These calculated values have been blurred a little, so none is exact

Within approximate HSE06, a complex of N replacing an O atom and P on the Ge site in quartz-type GeO2 is found to have a binding energy (positive if they attract) (N_O(-1) + P_Ge(+1) → N_O–P_Ge(0)) of 1.7 eV. A single F interstitial and a single C atom replacing Ga on neighbouring sites in wurtzite GaN in P63mc was studied in approximate HSE06 (remark: C_Ga–F_i(+2) can rearrange into a lower defect; C_Ga–F_i can rearrange into a lower defect; F_i can rearrange into a lower defect), where its fixed-charge binding energy (q = +2) equals 1.41 eV. A vacant Si site next to B at a site normally held by Si in 4H-SiC was studied in approximate HSE06 (remark: B_Si–v_Si(-4) may not be converged; B_Si–v_Si can rearrange into a lower defect), where its transition level above valence band (-3/-4) equals 2.83 eV. A single Ti atom replacing Al as a nearest neighbour of a single O atom replacing N in wurtzite AlN was studied in approximate HSE06, where its pair binding energy at total charge 0 equals 1 eV.